formula  symmetry  system  functional  remark  E(+/0) - E_VBM [eV]
Cs2K2Sr3F10  P21, no. 4  point defect Cs_i  ML-HSE06 hybrid DFT  further charges may be stable  7.7
ordered ZnTe0.875S0.125  F-43m, no. 216  point defect Zn_i  ML-r2SCAN+rVV10 with HSE06 band edges  further charges may be stable  1.3
Lu2Sc4WN8  Imm2, no. 44  point defect Vac_N  ML-HSE06 hybrid DFT  further charges may be stable  1.5
B7AlP8  F-43m, no. 216  point defect P_i  ML-r2SCAN+rVV10 with HSE06 band edges  further charges may be stable  0.7
SiO2  I-42d, no. 122  point defect Br_O  ML-r2SCAN with HSE06 band edges  further charges may be stable  5.1
Y2SrSe4  Fd-3m, no. 227  point defect Sr_i  ML-HSE06 hybrid DFT  further charges may be stable  2.7
Mg2V2O7  P21/c, no. 14  point defect N_O  ML-HSE06 hybrid DFT  further charges may be stable  1.8
SrSi2O2N2  R3c  N vacancy  ML-HSE06 hybrid DFT  further charges may be stable  3.5
Sr2Zn2As3  C2/m, no. 12  point defect W_As  ML-DD-RSH-CAM  further charges may be stable  0.3
V2O3(SeO4)2  C2/c, no. 15  point defect Mo_V  ML-r2SCAN with HSE06 band edges  further charges may be stable  2.6
InAlSb2  P-4m2  V on Al's site  ML-HSE06 hybrid DFT  further charges may be stable  0.0
LaSnBO5  P31, no. 144  point defect Vac_Sn  ML-HSE06 hybrid DFT  further charges may be stable  1.4
HfS2  P-3m1, no. 164  point defect Li_i  ML-r2SCAN+rVV10 with HSE06 band edges  further charges may be stable  1.8
PtSO3  C2/m, no. 12  point defect N_O  ML-r2SCAN+rVV10 with HSE06 band edges  further charges may be stable  0.0
ordered K1.5Na0.5SnO3  C2/m, no. 12  point defect Vac_O  ML-HSE06 hybrid DFT  further charges may be stable  2.9
SrLa2ZrO6  R3, no. 146  point defect Br_O  ML-r2SCAN with HSE06 band edges  further charges may be stable  4.9